Machine-learning estimates, not calculations

CuAu-I ordered In$_{0.5}$Ga$_{0.5}$As, Lu–As complex (Lu$_{\mathrm{In}}$–As$_{\mathrm{i}}$), chemically ordered alloy by ML-predicted HSE (remark: shallow levels aren't counted) => (2+/+) charge transition level above the VBM 0.03 eV
wurtzite AlN [P63mc], Mg on Al's site next to interstitial Co by surrogate HSE (remark: shallow levels aren't counted) => (0/-) charge transition level above the VBM 5.11 eV